Estimates for ideal, clean interfaces

According to surrogate r2SCAN+rVV10, RuSb2(110)/MgH2(110) has a work of interfacial separation of 0.46 J m⁻².

At the surrogate r2SCAN+rVV10 level, P-6m2 WC(10-11) on Pbam Bi2Al4O9(010) (remark: this method failed a lab check: work of separation) shows a work of interfacial separation of 1.62 J m⁻².

At the surrogate r2SCAN+rVV10 level, Cd(0001)/ScS(100) shows a work of interfacial separation of 0.76 J m⁻².

At the surrogate r2SCAN+rVV10 level, Fe(110) on Al-ended Ti3AlC2(0001) (312 MAX structure) (remark: this method has passed no lab check, and failed one on pairs that react) shows a work of separation (WoS) of 3.8 J m⁻².

According to surrogate r2SCAN+rVV10, YMg(110)/MgSc2S4(110) (remark: this method failed a lab check: work of separation) has a work of interfacial separation of 1.58 J m⁻².

According to surrogate r2SCAN+rVV10, Ba(110) bonded to γ-LiAlO2-structured LiAlO2(100) (remark: this method failed a lab check: a work of adhesion's change between two substrates) has a work of separation (WoS) of 0.35 J m⁻².

According to surrogate r2SCAN+rVV10, MgBr2(0001)/NaI(100) has a work of interfacial separation of 0.17 J m⁻².

At the surrogate r2SCAN+rVV10 level, SrSn(010)/ThRh3(110) shows a work of interfacial separation of 2.42 J m⁻².

At the surrogate r2SCAN+rVV10 level, NbAs(101)/Ti5Al2C3(0001) shows a work of interfacial separation of 3.68 J m⁻².

According to surrogate r2SCAN+rVV10, FePd(001)/PrMg2(100) has a work of interfacial separation of 3.17 J m⁻².

According to surrogate r2SCAN+rVV10, Sn(100)/CuSe2(010) has a work of interfacial separation of 0.66 J m⁻².

At the surrogate r2SCAN+rVV10 level, WB(001)/Nb2GaC(0001) shows a work of interfacial separation of 5.56 J m⁻².